Estimates, from a fitted model

# ML-estimated energy gap [electronvolts]; ML-estimated Debye temperature [K]; ML-estimated melting point [K]; ML-estimated formation enthalpy per atom [eV/atom]; ML-estimated bulk modulus B [gigapascals]
RbHf0.5Mo1.5O6 3.48 249 1300 -2.38 31.9
Gd<sub>1.77</sub>Ho<sub>0.23</sub>O<sub>3</sub> (gadolinium holmium oxide) 5.49 379 2500 -3.80 138
NaEr(Te<sub>2</sub>O<sub>5</sub>)<sub>2</sub> 3.86 264 1100 -1.73 40.8
Tb5Ag5Sn2Tl4S16 1.95 210 1200 -1.12 47.3
InAsSe<sub>3</sub> 1.43 184 820 -0.36 32.5
LiBr<sub>0.97</sub>Cl<sub>0.03</sub> 7.37 259 810 -1.83 26.6
SrGdCu<sub>0.8</sub>Tl<sub>0.2</sub>Te<sub>3</sub> (Cmcm) 1.29 180 1400 -1.37 38.7
FeTe<sub>3</sub>Se<sub>3</sub>O<sub>15</sub> 2.59 301 890 -1.09 49.8
Nb<sub>2</sub>Nd<sub>2</sub>PbO<sub>9</sub> (niobium neodymium lead oxide) 3.69 368 1800 -3.05 119
NdAuO<sub>3</sub> (neodymium gold oxide) 2.40 323 1700 -2.05 129
Bi<sub>2</sub>S<sub>0.1</sub>Te<sub>2.9</sub> 0.19 160 850 -0.16 35.0
Y4GaSbTe9 0.54 205 1300 -1.16 44.6
Cs<sub>3</sub>Ta<sub>6</sub>SBr<sub>17</sub> 1.10 129 930 -1.33 18.8
LaSr<sub>3</sub>As<sub>3</sub> (lanthanum strontium arsenide) 0.91 247 1800 -1.41 47.9
MgSc<sub>2</sub>Se<sub>2.8</sub>S<sub>1.2</sub> 2.42 282 1700 -1.86 68
Te<sub>0.84</sub>Se<sub>0.16</sub> 0.53 151 670 -0.04 19.5